CuIn3Si2 (Cmcm), neutral Si vacancy, Si-rich by ML-r2SCAN meta-GGA => formation energy 0.4 eV
YGe/F-terminated diamond(111) by ML-r2SCAN with HSE06 band edges (remark: this method failed a lab check) => electron barrier 0.6 eV
MnFe2Ti3P6O24(001) (P1), from the bulk band edges by ML-HSE06 hybrid DFT => ionization energy 6.4 eV
Sn4InO5F(001) (P4/mmm) by ML-r2SCAN meta-GGA => surface energy 0.2 J/m²
a-SiO2/a-HfO2 heterostructure with a ternary oxide interlayer of 75 cation% Mo and 25 cation% Th by ML-r2SCAN meta-GGA (remark: a learned potential made the glass; this method failed a lab check; the HfO2 is largely crystalline) => threshold shift -0.26 V
Ta2Ca2S7 (C2/m), W replacing Ta by ML-r2SCAN with HSE06 band edges (remark: further charges may be stable) => transition level above valence band (0/-1) 2.6 eV
AlAsSb (50% Sb)–InAlAs (6.25% In) heterointerface on InP(001) by ML-HSE06 with spin–orbit coupling (remark: this method failed a lab check) => electron barrier from the first layer into the second -0.2 eV
crystalline Pt3AlN4 on amorphous HfSiO4 by ML-r2SCAN meta-GGA (remark: a learned potential made the glass; this method failed a lab check) => effective work function 4.8 eV
amorphous silicon lanthanum yttrium oxynitride (Si0.73La0.23Y0.04O1.2N0.444) by ML-r2SCAN meta-GGA (remark: a learned potential made the glass) => predicted gap with tail states 3.4 eV
amorphous silicon magnesium oxynitride (Si0.64Mg0.36O1.451N0.126) by an ML model of a learned potential => density 2.5 g/cm³
LaScO3(010) (orthorhombic perovskite type)/Ni(111) interface by ML-r2SCAN+rVV10 with HSE06 band edges => electron barrier 3.2 eV
Fe5Ga (Cmmm), neutral Ga vacancy, Ga-rich by ML-r2SCAN meta-GGA => formation energy 2.4 eV
Sc2PtO4 (I4/mmm) by ML-r2SCAN meta-GGA => predicted band gap 0.0 eV
Ge3MoN3 (C2/c) by ML-r2SCAN, from the Fermi surface => mean plasma frequency 3.2 eV
Ti (Im-3m), dilute Au solute by ML-r2SCAN meta-GGA => heat of solution from its element -1.3 eV
amorphous Al0.74Ti0.17Pb0.09Ox by ML-r2SCAN+rVV10 (remark: a learned potential made the glass) => Young's modulus 128 GPa